Throughout this document, values are a machine-learned model's estimates of what the named functional would produce, not calculations or measurements. Some random noise has been added.

Within ML-predicted HSE06, the pair binding energy for one Li atom in an interstitial position and the Mo monovacancy on neighbouring sites in MoS2 (P63/mmc) (remark: all defects neutral) comes to 2.0 eV.
The ML-predicted HSE06 functional places the pair stabilization energy (energy saved by combining two neutral defects into a neutral complex) for the Sb-on-S substitution and a single W vacancy side by side in monolayer WS2 at about 1.37 eV.
ML-predicted HSE06 puts the defect-defect binding energy for interstitial Mo directly beside Au at an interstitial site in bixbyite Y2O3 (remark: all defects neutral) at about 3.17 eV.
We report the ML-predicted HSE06 binding energy (separated minus paired, all defects neutral) for the In monovacancy directly beside the Pt-on-In substitution in In2O3 as 0.95 eV.
For one Fe atom in place of a host Sc atom and the Ti interstitial on neighbouring sites in bixbyite Sc2O3, we find the ML-predicted HSE06 pair binding strength (energy by which the neutral pair lies below its separate neutral constituents) to be about 3.4 eV.
Within ML-predicted HSE06, the pair stabilization energy (energy saved by combining two neutral defects into a neutral complex) for Ru at an interstitial site paired with a single Co atom replacing Ge at nearest-neighbour distance in quartz-type GeO2 comes to 5.3 eV.
Applied to the nearest-neighbour pair of the Si-on-Mo substitution and one H atom in place of a host S atom in monolayer MoS2 (remark: all defects neutral), ML-predicted HSE06 gives the defect-pair binding energy as 1.45 eV.
The short answer is that the ML-predicted HSE06 pairwise binding energy for In2O3 containing one Se atom in place of a host O atom and one Ni atom in place of a host In atom as nearest neighbours (remark: all defects neutral) is 0.7 eV.
Within ML-predicted HSE06, the pairwise binding energy for Ni occupying one Al site with the Ta-on-Al substitution as its nearest neighbour in θ-Al2O3 (remark: all defects neutral) comes to about 1.7 eV.
Note on the nearest-neighbour pair of an extra vanadium atom between lattice sites and As substituting for N in bulk hexagonal BN: binding energy (neutral pair relative to its separate neutral parts, positive if bound) with ML-predicted HSE06 is 0.42 eV.
For monolayer MoS2 with a single Fe atom replacing Mo sitting right next to Ge substituting for Mo, the pair binding strength (energy by which the neutral pair lies below its separate neutral constituents) at the ML-predicted HSE06 level of theory is 1.29 eV.
Note that the ML-predicted HSE06 binding energy (separated minus paired, all defects neutral) for the 1NN complex of Hf at an interstitial site with P occupying one O site in ZrSiO4 (I41/amd) is 5.0 eV.
For the defect-pair binding energy (all species neutral, positive for attraction) of the Ni_Hf substitutional defect with F occupying one O site as its nearest neighbour in HfSiO4 (I41/amd), ML-predicted HSE06 yields 6.3 eV.
For bixbyite In2O3 with the Pt-on-In substitution sitting right next to a single Hf interstitial, ML-predicted HSE06 gives the pair dissociation energy (energy needed to split the neutral pair into isolated neutral defects) as about 1.41 eV.
[ML-predicted HSE06] The complex binding energy (sum of the two neutral formation energies minus that of the neutral pair) for interstitial Na adjacent to W at an interstitial site in zinc-blende ZnSe is about 0.4 eV.
For substitutional S on the O site in the first coordination shell of Te occupying one O site in wurtzite ZnO (remark: all defects neutral), the defect-pair binding energy at the ML-predicted HSE06 level of theory is -0.7 eV.
For one Cu atom in place of a host Cd atom in the first coordination shell of a vacancy left by a missing Cd atom in zinc-blende CdTe, ML-predicted HSE06 gives the neutral-pair binding energy as -0.29 eV.
Entry for the Zr_Al substitutional defect paired with a single Ni interstitial at nearest-neighbour distance in AlN: ML-predicted HSE06 neutral complex binding energy = about 1.08 eV.
